Calculated results with some random noise added

approximate DFT-HSE06 run on ferroelectric orthorhombic hafnia, Mg–H complex (Mg(Hf)–H(i)) (remark: the host may rearrange around Mg_Hf–H_i(+1); the host may rearrange around Mg_Hf(0)) finished: binding energy (positive if they attract) (Mg_Hf(0) + H_i(+1) → Mg_Hf–H_i(+1)) = 0.8 eV
approximate DFT-HSE06 run on zinc-blende GaAs in F-43m, As on Ga's site finished: transition level above valence band (+1/0) = 0.37 eV
approximate DFT-HSE06 run on alpha-aluminum oxide, Cl–Mg complex (Cl(O)–Mg(Al)) finished: binding energy (positive if they attract) (Cl_O(+1) + Mg_Al(-1) → Cl_O–Mg_Al(0)) = 1.2 eV
approximate DFT-HSE06 run on cubic yttria in Ia-3, No. 206, F–Ge complex (F(O)–Ge(Y)) finished: binding energy (positive if they attract) (F_O(-1) + Ge_Y(-1) → F_O–Ge_Y(-2)) = 1.51 eV